According to ML-r2SCAN+rVV10, monoclinic NdNiGa (Cm) (remark: without LO-TO splitting) has a highest zone-center phonon frequency of 222 cm⁻¹. At the ML-r2SCAN level, triclinic TiSn4O10 (P-1) (remark: without LO-TO splitting) shows a highest zone-center phonon frequency of 775 cm⁻¹. According to ML-r2SCAN with HSE06's shift, amorphous Al62Y23Co15 oxide (remark: a learned potential made the glass; this method failed a lab check) has an estimated Tauc gap of 4.46 eV. At the ML-r2SCAN+rVV10 level, amorphous Hf81Ge19 oxide (remark: a learned potential made the glass) shows a Young's modulus of 134 GPa.